interface between Cr and CdZnTe2(001) | ML-r2SCAN | interface energy 1.84 J/m²
interface between WB and InP(110) | ML-r2SCAN | interface energy 1.78 J/m²
interface between TiCu2Al and O-terminated diamond(110) | ML-r2SCAN | interface energy -3.33 J/m²
interface between TaB2 and Si(001) | ML-r2SCAN | interface energy 1.42 J/m²
interface between ZrRh3 and diamond(110) | ML-r2SCAN | interface energy 3.96 J/m²
interface between TaAl3 and BP(001) | ML-r2SCAN | interface energy 1.60 J/m²
interface between W2B and AlSb(110) | ML-r2SCAN | interface energy 1.83 J/m²
interface between NbNi3 and AlP(110) | ML-r2SCAN | interface energy 0.89 J/m²
interface between ZrOs2 and ZnTe(001) | ML-r2SCAN | interface energy 0.83 J/m²
Au5Sn on Ge(110) | ML-r2SCAN | interface energy 0.37 J/m²
interface between PtIn2 and AlGaN2(0001) | ML-r2SCAN | interface energy 1.78 J/m²
interface between V3Si and AlGaSb2(110) | ML-r2SCAN | interface energy 1.18 J/m²